Machine-learning estimates, not calculations

Within ML-predicted r2SCAN+rVV10, Cmcm BaPd(010) on P213 CoSi(111) is found to have a work of separation of 2.1 J/m².

Within ML-predicted r2SCAN+rVV10, P6/mmm MgB2(10-11) on P6/mmm YCu5(11-21) is found to have a work of separation of 2.8 J/m².

I41/a AgTcO4(101) on Ibam Na3AgO2(011) was studied in ML-predicted r2SCAN+rVV10, where its work of separation equals 0.9 J/m².

Ni₃N(101̄1) [P6₃22] on a PbTiO₃(100) [Pm3̄m] substrate was studied in ML-predicted r2SCAN+rVV10 (remark: this method failed a lab check: work of separation), where its work of separation equals 2.3 J/m².